Estimated by a model fitted to DFT

tetragonal PdHg(101) on top of hexagonal TaSi2(10-11) | ML-estimated r2SCAN+rVV10 | work of separation W_sep: 2.52 J/m2